crystal & functional & remark & φ$_{Bn}$ [eV] \\
\hline
Hf$_5$Si$_3$/Si(110) metal-semiconductor junction, with segregated Sb & ML-r2SCAN with HSE06 band edges & this method failed a lab check & 0.31 \\
Ti3Pt5 on β-Ga2O3(100) & ML-r2SCAN with HSE06 band edges & this method failed a lab check & 0.37 \\